Estimates, from a fitted model

Columns: ML-estimated atomic volume Ω [Å³]; ML-estimated thermal conductivity [W/(m K)]
Ga₃Co₀.₉Pt₀.₁ 15.7 5.9
NaFeMo2O6 11.3 3.4
Ca₂InO₆W 12.4 2.9
K₃La₂F₉ 16.4 2.3
SrCa(SiO₃)₂ 12.9 2.9
K₃InBr₆ 34 0.64
Cs₂W₃Se₄I₃ 32 1.0
BaPd₂P₂ 20 21
Gd₃Co₂₉Si₄O₁₀ 11.4 5.4
MoHg5O6 (C2/c) 17.4 1.5
Sr₂InBiO₅ 15.9 1.6
BaZnCu₅As₃ 17.3 12
SrSm₂Te₄ 35 1.1
Cs₅Cd₃HgI₁₃ 45 0.28
Cs₂SnMo₂O₈ 20 1.5
TbCuPb 22 2.9
Mg₂(TeS₃)H₂ (Pnma, no. 62) 21 1.8
LiInB₄O₈ 9.7 3.7
Pr₆Ti₂S₇Se₆ 23 0.76
ErO₂Fe 12.8 5.5
Hf0.9Lu0.1 23 17
C₂CsH₂LiO₄ 13.7 1.3
TaTeH6C2Br5 (Cmc21) 19.5 1.0
KNb3CuCl9 23 1.0
V₈Pt₄₁ 14.7 22
Ca₁₃Sn₂₂Au₅₀ 21 20
LiCoH₄ 7.1 12
K₂PbN₂Br₂O₆ (I4₁/amd, no. 141) 19.0 0.72
KLi4O2Br11H2 25 0.59
Ce6Ta3Cu2I3 28 1.2
RbLiS₅ 25 1.1
La₃Bi₄Co₃ 25 1.4